Estimates, from a fitted model

ML-estimated Debye temperature [K]:
In$_{0.31}$Sn$_{0.69}$Te: 190
KCrSiSe$_3$: 200
TbNi4Ga8 [I4/mmm]: 350
Ho$_2$Ga$_8$Co$_2$Sn: 330
BaCo$_{0.6}$Fe$_{1.4}$Al$_9$: 430
SiTe$_3$Rh [P2$_1$3]: 210
EuMnIr2: 210
C3Mo6Ni7Tm: 430